Estimated by a model fitted to DFT

* zinc-blende CdTe, Ge-on-Cd substitution paired with H in an interstitial position: ML-HSE (remark: shallow levels aren't counted) (3+/+) charge transition level below the CBM 1.28 eV
* diamond cubic Si [Fd-3m], H in an interstitial position paired with Na in an interstitial position: ML-predicted HSE (remark: shallow levels aren't counted) (2+/0) charge transition level below the CBM 1 eV
* 4H-SiC, Be-on-Si substitution paired with a W-on-C substitution: ML-predicted HSE (remark: shallow levels aren't counted) (+/0) charge transition level below the CBM 3.02 eV
* monoclinic ZrO2 [P21/c], Mg on Zr's site next to Zn on Zr's site: ML-estimated HSE (remark: shallow levels aren't counted) (-/2-) charge transition level below the CBM 3.75 eV
* α-Al2O3 [R-3c], Cl on O's site next to I on O's site: ML-predicted HSE (remark: shallow levels aren't counted) (4+/3+) charge transition level below the CBM 7.99 eV
* monoclinic HfO2 [P21/c], La on Hf's site next to interstitial Be: ML-estimated HSE (remark: shallow levels aren't counted) (+/-) charge transition level below the CBM 1.16 eV
* rutile SnO2, Si-on-O substitution paired with vanadium in an interstitial position: ML-HSE (remark: shallow levels aren't counted) (5+/3+) charge transition level below the CBM 1.81 eV
* 2H-MoS2, La-on-Mo substitution paired with a Ta-on-Mo substitution: ML-predicted HSE (remark: shallow levels aren't counted) (0/-) charge transition level below the CBM 0.99 eV
* diamond-cubic Ge [Fd-3m], vacancy of Ge next to interstitial Ni: ML-predicted HSE (remark: shallow levels aren't counted) (0/-) charge transition level below the CBM 0.61 eV
* bixbyite In2O3, Na-on-In substitution paired with a vacancy on the O sublattice: surrogate HSE (remark: shallow levels aren't counted) (+/0) charge transition level below the CBM 2.14 eV
* hexagonal BN, Ge-on-B substitution paired with an In-on-B substitution: ML-estimated HSE (remark: shallow levels aren't counted) (+/0) charge transition level below the CBM 2.35 eV
* 2H-WSe2, B-on-W substitution paired with a N-on-Se substitution: surrogate HSE (remark: shallow levels aren't counted) (0/-) charge transition level below the CBM 1.13 eV
* wurtzite ZnO, Cl-on-O substitution paired with a Re-on-Zn substitution: estimated HSE (remark: shallow levels aren't counted) (4+/3+) charge transition level below the CBM 1.85 eV
* zinc-blende ZnSe [F-43m], Ga on Se's site next to W on Zn's site: estimated HSE (remark: shallow levels aren't counted) (2+/+) charge transition level below the CBM 2.19 eV
* ordered Hf0.5Zr0.5O2 [Pc], Cd-on-Hf substitution paired with a vacancy on the O sublattice, alloy in an ordered configuration: ML-estimated HSE (remark: shallow levels aren't counted) (2-/4-) charge transition level below the CBM 0.26 eV
* cubic Y2O3 [Ia-3], Mn in an interstitial position paired with Ni in an interstitial position: ML-estimated HSE (remark: shallow levels aren't counted) (0/-) charge transition level below the CBM 0.68 eV
* α-quartz SiO2 [P3221], Cd on Si's site next to Lu on Si's site: ML-HSE (remark: shallow levels aren't counted) (0/-) charge transition level below the CBM 5.62 eV
* fluorite CaF2, Ta-on-Ca substitution paired with Li in an interstitial position: ML-HSE (remark: shallow levels aren't counted) (+/0) charge transition level below the CBM 1.77 eV
* beta-Si3N4, Be-on-Si substitution paired with a Sn-on-Si substitution: surrogate HSE (remark: shallow levels aren't counted) (0/-) charge transition level below the CBM 4.97 eV
* wurtzite GaN [P6_3mc], F-on-N substitution paired with an Y-on-Ga substitution: ML-predicted HSE (remark: shallow levels aren't counted) (2+/0) charge transition level below the CBM 0.66 eV
* monoclinic Ga2O3, Cd-on-Ga substitution paired with a Si-on-O substitution: ML-estimated HSE (remark: shallow levels aren't counted) (-/2-) charge transition level below the CBM 0.29 eV
* antiferrodistortive SrTiO3, Co in an interstitial position paired with N in an interstitial position: surrogate HSE (remark: shallow levels aren't counted) (+/0) charge transition level below the CBM 1.2 eV
* CuAu-I ordered In0.5Ga0.5As, Be-on-In substitution paired with a Li-on-In substitution, alloy in an ordered configuration: ML-predicted HSE (remark: shallow levels aren't counted) (2-/3-) charge transition level below the CBM 0.04 eV
* cubic BAs, Y-on-B substitution paired with an Y-on-B substitution: estimated HSE (remark: shallow levels aren't counted) (+/0) charge transition level below the CBM 1.76 eV
* HfSiO4 [I41/amd], Cl on O's site next to W on Hf's site: ML-estimated HSE (remark: shallow levels aren't counted) (3+/2+) charge transition level below the CBM 4.72 eV